# Approximate values from a learned model for possibly hypothetical materials (not simulated directly)

Crystal	Space group	Functional	Modulus of rigidity [GPa]
Zr2TiAg	P4/mmm	ML-r2SCAN meta-GGA	38.2
Li2CaTiO4	Pmn21	ML-r2SCAN meta-GGA	32.0
Bi2WO6	P321	ML-r2SCAN meta-GGA	33.3
BaLa2RuO7	No. 14	ML-r2SCAN meta-GGA	45.4
Sr2Ga3Ge2OsPt2	No. 4	ML-r2SCAN meta-GGA	37.1
YRuCuSi2	No. 119	ML-r2SCAN meta-GGA	79
InAl2As3	No. 156	ML-r2SCAN+rVV10	38.1
Be2SnSiP4	No. 31	ML-r2SCAN+rVV10	63
CsInSb4	C2	ML-r2SCAN meta-GGA	8.2
LiSc3Ni3Sb9	No. 20	ML-r2SCAN meta-GGA	36.6
Sr5Mg4Zn	No. 123	ML-r2SCAN meta-GGA	13.7
Mn8Ag2PdRh	No. 150	ML-r2SCAN meta-GGA	48.7